Estimates, from a fitted model

Columns: ML-estimated band gap [eV]; ML-estimated highest zone-center phonon frequency [cm⁻¹]; ML-estimated volume per atom [Å³]; ML-estimated melting point [K]; ML-estimated Debye θ [K]
LiTl3Cr2O8: 2.1, 858, 14.3, 1200, 270
Li0.56Ag0.44AlSe2: 3.1, 394, 23, 1200, 250
FeP0.61Sb1.39: 0.11, 383, 17.9, 1100, 420
iron aluminum zinc oxide (FeAlZn<sub>2</sub>O<sub>5</sub>): 2.4, 750, 10.5, 1800, 560
copper mercury bromide (Cu<sub>2</sub>HgBr<sub>4</sub>): 2.2, 187, 27, 610, 130
Rb2Cu3DyTe4: 1.2, 188, 29, 1300, 170
magnesium tin phosphide (MgSnP<sub>2</sub>): 1.9, 370, 25, 1200, 350
Br<sub>10</sub>La<sub>6</sub>Sb (No. 2): 0.79, 208, 34, 1200, 160
strontium lanthanum oxide (Sr<sub>2</sub>La<sub>2</sub>O<sub>5</sub>): 5.0, 554, 17.0, 2200, 360
MgGeS3: 3.0, 433, 21, 1100, 330
Cu2Sn0.67Ge0.33S3: 1.2, 379, 19.7, 1100, 300
gallium copper sulfide (Ga<sub>1.98</sub>Cu<sub>0.02</sub>S<sub>2.9</sub>): 2.9, 408, 21, 1400, 310
Cl<sub>3</sub>MoO<sub>6</sub>Sm<sub>3</sub>: 3.1, 770, 15.3, 1600, 340
Ca<sub>5</sub>Na<sub>3</sub>SSb<sub>3</sub>Se<sub>10</sub>: 1.8, 268, 26, 1200, 220
niobium lithium zinc antimonide (Nb<sub>0.01</sub>Li<sub>0.99</sub>ZnSb): 1.0, 286, 21, 1000, 280
ZnIn<sub>2</sub>Se<sub>3.98</sub>S<sub>0.02</sub>: 1.9, 242, 27, 1300, 210